Read every value below as a machine-learned estimate of what the stated method would give, not as a calculation or measurement. Some random noise has been added.

If estimated r2SCAN is used for the amorphous Al2Hf2O7/Si(001) interface with substitutional In (remark: an idealized interface; a learned potential made the glass), the resulting best-site segregation energy is -0.3 eV.
With estimated HSE06, the binding energy (neutral pair relative to its separate neutral parts, positive if bound) for rutile TiO2 containing the Ti vacancy and a single Be atom replacing Ti as nearest neighbours is -1.7 eV.
The predicted interstitial trapping energy (energy before capture minus energy after, neutral charge states throughout) for Na at an interstitial site held at a vacancy decorated with four Mg on adjacent substitutional sites in silicon, using estimated HSE06, is 1.9 eV.
For reference, the estimated HSE06 binding energy (separated minus paired, all defects neutral) for La occupying one Ge site paired with La on the Ge sublattice at nearest-neighbour distance in SiGe, ordered as zinc blende (the real alloy is random) is 1.0 eV.
As for the interface between Al(111) and Al-ended aluminium diboride-type AlB2(0001) containing 12.9 atoms of Cl per square nanometre (remark: not checked against measurements), the impurity-modified work of separation with estimated r2SCAN comes out at 0.0 J/m².
Estimated HSE06 puts the pair binding strength (energy by which the neutral pair lies below its separate neutral constituents) for the 1NN complex of one vanadium atom in an interstitial position with the Cu interstitial in SiGe, ordered as zinc blende (the real alloy is random) at about 0.61 eV.
In estimated r2SCAN, the best-site segregation energy (interface minus semiconductor interior) associated with the Ru_i defect at the junction of TaGe2 and Ge(111) (remark: an idealized interface) is -3.12 eV.
Checked the estimated HSE06 pair binding strength (energy by which the neutral pair lies below its separate neutral constituents) for the Pt-on-Si substitution and substitutional Ru on the Si site on neighbouring sites in SiGe, ordered as zinc blende (the real alloy is random) and got about 0.39 eV.
Modelling N on the S sublattice and Cl occupying one S site on neighbouring sites in ZnS (remark: all defects neutral) with estimated HSE06, one finds that the pair binding energy is about 3.70 eV.
The relaxed separation work (lower of the values for leaving the impurity on the film or on the substrate) for Ga(010) on CoSi(001) (FeSi structure) with 1/2 ML of H trapped beneath the film (remark: not checked against measurements), according to estimated r2SCAN, is about 1.6 J/m2.
The relaxed separation work that estimated r2SCAN+rVV10 assigns to the NiAl(110)/MoC(10-10) (tungsten carbide structure) stack with C at a dose of 5.4e14 cm^-2 between the layers (remark: this method has passed no lab check, and failed one on pairs that react) is 2.1 J/m².
Result for one Mg atom in place of a host Si atom at the boundary between Si(110) and a film of WGe2 (remark: an idealized interface), estimated r2SCAN level, minimum segregation energy (interface minus semiconductor interior, at the most favourable site): -2.35 eV.
Note that the estimated r2SCAN segregation energy (final minus initial energy as the dopant leaves the semiconductor interior for the best interface site) for the Ga_Si substitutional defect at the buried interface of Mo (bcc)-covered Si(111) (remark: an idealized interface) is -0.94 eV.
